Machine-learning estimates, not calculations

A vanadium interstitial adjacent to a Li interstitial in c-Si was studied in ML-HSE06, where its binding energy (positive if they attract) (Fermi level at the valence band's top) equals -0.48 eV.
Within surrogate HSE06, Re on Si's site next to a vacancy of O in α-quartz SiO2 in P3221 (remark: shallow levels aren't counted) is found to have a transition level above valence band (-1/-2) of 7.74 eV.
The S_O–Na_Si pair in sinoite (Si2N2O) was studied in ML-predicted HSE06 (remark: shallow levels aren't counted), where its transition level above valence band (-2/-3) equals 3.92 eV.
The Cu_i–Sr_In pair in bixbyite In2O3 was studied in ML-estimated HSE06, where its binding energy (positive if they attract) (between neutral defects) equals 2.67 eV.
Sn on Hf's site next to interstitial H in HfSiO4 in I41/amd was studied in estimated HSE06, where its binding energy (positive if they attract) (Sn_Hf(0) + H_i(-1) → Sn_Hf–H_i(-1)) equals 0.92 eV.
The O_i–Nb_Hf pair in HfO2 in Pca2_1 was studied in surrogate HSE06 (remark: shallow levels aren't counted), where its transition level above valence band (-1/-2) equals 4.14 eV.
The Si_Ga–Lu_Ga pair in zinc blende GaAs was studied in surrogate HSE06, where its binding energy (positive if they attract) (Lu_Ga(0) + Si_Ga(+1) → Lu_Ga–Si_Ga(+1)) equals 0.06 eV.
Y on Ca's site next to interstitial H in CaF2 in Fm-3m was studied in ML-HSE06, where its binding energy (positive if they attract) (Y_Ca(+1) + H_i(-1) → Y_Ca–H_i(0)) equals 1.03 eV.
F on Si's site next to interstitial N in zinc-blende SiGe in F-43m (an ordered alloy) was studied in ML-estimated HSE06 (remark: shallow levels aren't counted), where its transition level above valence band (+2/+1) equals 0.23 eV.
As on Si's site next to S on O's site in ZrSiO4 in I41/amd was studied in ML-predicted HSE06, where its binding energy (positive if they attract) (As_Si(-3) + S_O(0) → As_Si–S_O(-3)) equals 0.98 eV.
Within surrogate HSE06, the P_Si–Ga_C pair in beta-SiC is found to have a binding energy (positive if they attract) (Ga_C(+1) + P_Si(+1) → Ga_C–P_Si(+2)) of 0.32 eV.
Ge on Hf's site next to Ta on Zr's site in HfZrO4 in Pc (an ordered alloy) was studied in ML-estimated HSE06 (remark: shallow levels aren't counted), where its transition level above valence band (+2/+1) equals 0.47 eV.